Predictions of a model fitted to DFT (not calculations)

## Cu, La in dilute solid solution
ML-r2SCAN results
ΔH_sol (elemental solute reference): 2.32 eV

## A15 W, O in dilute solid solution
ML-r2SCAN results
ΔH_sol (elemental solute reference): 0.62 eV

## Sn (space group R-3m), Hf in dilute solid solution
ML-r²SCAN+rVV10 results
ΔH_sol (elemental solute reference): 1.47 eV

## Ni (space group P63/mmc), Ga in dilute solid solution
ML-r2SCAN results
ΔH_sol (elemental solute reference): -0.96 eV

## Ir (space group Fm-3m), dilute Y solute
ML-r2SCAN results
ΔH_sol (elemental solute reference): -0.72 eV

## Mo (space group Pm-3n), Si in dilute solid solution
ML-r2SCAN results
ΔH_sol (elemental solute reference): -0.81 eV

## Ga (space group I4/mmm), In in dilute solid solution
ML-r2SCAN results
ΔH_sol (elemental solute reference): 0.47 eV

## Ag, Cu in dilute solid solution
ML-r2SCAN results
ΔH_sol (elemental solute reference): 0.42 eV

## Sb (space group R-3m), dilute Co solute
ML-r²SCAN+rVV10 results
ΔH_sol (elemental solute reference): 1.56 eV

## Rh (space group Fm-3m), dilute Nb solute
ML-r2SCAN results
ΔH_sol (elemental solute reference): -2.01 eV